{"formula": "Tl2VF5", "sg": "P2_1/c", "xc": "ML-DFT-HSE06", "predicted band gap [eV]": 3.47}
{"formula": "RbTlZnGeTe4", "sg": "C2/c", "case": "temperature: 300", "xc": "ML-DFT-r2SCAN", "average lattice thermal conductivity κ_L at 300 K without isotope scattering (Boltzmann transport equation, r2SCAN) [W m⁻¹ K⁻¹]": 0.247}
{"formula": "interface of β-Ga1.5In0.5O3 with β-Al1.25In0.25Ga0.5O3, strained to β-Al0.75Ga1.25O3 (001)", "xc": "an ML model of a dielectric-dependent hybrid + SOC", "remark": "this method failed a lab check", "band offset CBM(second layer) − CBM(first layer) [eV]": 1.07}
{"formula": "Ca-terminated CaZrO3 (010)–Pt (001) interface", "xc": "ML-r2SCAN+rVV10", "remark": "this method failed a lab check", "ideal work of separation [J/m²]": 1.50}
{"formula": "Mn3Cr2SnF16", "sg": "R-3m", "xc": "ML-r2SCAN+U", "formation energy from the elements [eV atom⁻¹]": -2.92}
{"formula": "BiPd2Te2", "sg": "P6_3/mmc", "case": "(10-14) facet", "xc": "ML-DFT-r2SCAN", "E_ads(O) from r2SCAN [eV]": 1.62}
{"formula": "La2Fe4O9", "sg": "P-3c1", "case": "H interstitial (H_i)", "xc": "an ML model of the study of a defect (r2SCAN, against HSE06's band edges)", "remark": "further charges may be stable", "mid-gap defect formation energy in the most favourable chemical-potential limit [eV]": 0.57}
{"formula": "LaSbO4", "sg": "I41/a", "case": "(101) surface", "xc": "ML-DFT-r2SCAN", "ionization energy [eV]": 5.97}